Output of a DFT surrogate for known or invented materials (not first-principles results)

ML-r2SCAN+rVV10 predicts that glassy Sc0.58H0.42 (density 2.796 g/cm³) (remark: a learned potential made the glass) has a formation energy relative to the pure elements of -0.2 eV per atom.